# Learned estimates of DFT results

Task: estimate the ML-r2SCAN+rVV10 with HSE06 band edges result for tetragonal BaTiO3 (100)/orthorhombic Sb2S3 (100).
Answer: valence band offset of BaTiO3 with respect to Sb2S3 -1.59 eV